Learned estimates of DFT results for materials that may not exist (not first-principles results)

- Ba3La4In9Sn3Ru [Cm]: ML-r2SCAN formation energy from the elements -0.64 eV per atom
- BaCaHf2Se3S3 [P63cm]: ML-r2SCAN formation energy from the elements -1.98 eV per atom
- AgPdF3 [Imma]: ML-r2SCAN formation energy from the elements -1.28 eV per atom
- Ca5Mn5In3Sn2Rh15 [I4mm]: ML-r2SCAN formation energy from the elements -0.53 eV per atom